Surrogate-model predictions for materials that may not exist

compound	space group	case	method	remark	result
hexagonal Mg(10-11)/cubic GaP(110) Schottky contact	-	-	ML-r2SCAN+rVV10 with HSE06 band edges	this method failed a lab check	electron injection barrier 1.18 eV
crystalline Ta3Pd/ZrO2 interface, with 7 interfacial O atoms per nm²	-	-	ML-r2SCAN	a learned potential made the glass; this method failed a lab check	effective metal work function 3.90 eV
amorphous 88.9SnO2-8.9Ga2O3-2.2In2O3 (mol%)	-	-	ML-r2SCAN+rVV10	a learned potential made the glass	Young's modulus 130 GPa
BaZr(AsO4)2	P-1	-	ML-r2SCAN	-	high-frequency relative permittivity 3.27
1L-GaS supported on Zr(10-10)	-	-	ML-r2SCAN+rVV10	-	unrelaxed work of separation W_sep 6.40 J m⁻²
Fm-3m PaN(110) on P4/nmm WO3(001)	-	-	ML-r2SCAN+rVV10	this method failed a lab check	work of separation W_sep 2.80 J m⁻²
Y2Ga2GeF14	C2/m	for T = 300 K	ML-r2SCAN	-	isotope-pure lattice thermal conductivity (LTC) 1.33 W/mK
C9H11NO3S	P21/m	-	ML-r2SCAN	-	predicted bandgap 3.57 eV
La2InO	Cmcm	-	ML-r2SCAN	-	ΔE_f -1.83 eV per atom
junction between MgO and Al0.5Ga0.5N on a (0001) GaN substrate	-	-	ML-HSE06 + SOC	this method failed a lab check	CBM of Al0.5Ga0.5N relative to MgO -0.48 eV
Sr2ScRuO6	Pc	for T = 300 K	ML-r2SCAN	-	isotope-pure lattice thermal conductivity (LTC) 3.3 W/mK
CaGeSiO5	P-1	-	ML-r2SCAN	-	predicted bandgap 4.57 eV